# Surrogate-model predictions for real and hypothetical materials (not first-principles results)

ML-DFT (r2SCAN) run on Ge6InNb4Ti3Tm6 (R32, No. 155) finished: Drude plasma frequency = 2.0 eV
ML-DFT (r2SCAN) run on Pd6Pt2Sn (Immm, No. 71) finished: Drude plasma frequency = 4.0 eV